crystal & space group & functional & remark & result \\
\hline
Li₆Ni₇ & No. 166 & ML-DFT (r2SCAN) & - & bulk modulus 86 GPa \\
amorphous Si51Sc22Al21Mg6 oxynitride with 37% N & - & ML-DFT (r2SCAN) & a learned potential made the glass & formation energy -2.38 eV/atom \\
amorphous In61Ga39 oxide & - & ML-DFT (r2SCAN) & a learned potential made the glass & static dielectric constant 14.5 \\
Rb2BaAs2O7 & R-3m & ML-DFT (r2SCAN) & - & electron effective mass 0.47 electron masses \\
Rb2La2Sc2Te5O18 & P-1 & ML-hybrid DFT (HSE06) & - & formation energy -2.04 eV per atom \\
Ra₂YbTaO₆ & No. 225 & ML-DFT (r2SCAN) & - & electron effective mass 17.1 electron masses \\
(001) BaCuN surface & No. 131 & an ML model of the study of adsorption in HSE06+D4 (starting from r2SCAN's structures) & - & adsorption energy of O by HSE06+D4 -0.10 eV \\
D88 Ti₅Si₃(10-10)/cubic GaAs(100), lattice match 4 & - & ML-r2SCAN+rVV10 with HSE06 band edges & this method failed a lab check & electron barrier 0.88 eV \\